amorphous Te53Se28Si12S7; ML-r2SCAN (remark: a learned potential made the glass); dielectric constant κ (static): 18.7
GdRbSSe (R3m), neutral S monovacancy, S-rich; ML-r2SCAN; energy of formation: 5.33 eV
amorphous Al2O3-Ta2O5 (molar ratio 87:13); ML-HSE06 (remark: a learned potential made the glass); estimated energy gap including band tails: 5.17 eV
Na3Ca2AuO6 (C2/m); ML-r2SCAN; conduction-band effective mass: 2.50 m_0
As2Pb(110) surface (I4/mcm); ML-r2SCAN+rVV10; work function: 4.16 eV
Hf (P63/mmc), sulfur dissolved at low concentration; ML-r2SCAN; enthalpy of dissolution of the solute from its elemental form: -0.46 eV
double perovskite CaO6Sr2U; ML-PBEsol; shear modulus G: 48.2 GPa
Sr0.5Pb0.5Zr0.25Hf0.75O3/KTaxNb1−xO3 (x = 0.75) interface, pseudomorphic on NdScO3(001); an ML model of a dielectric-dependent hybrid+SOC (remark: this method failed a lab check); conduction band step from Sr0.5Pb0.5Zr0.25Hf0.75O3 to KTa0.75Nb0.25O3: -1.59 eV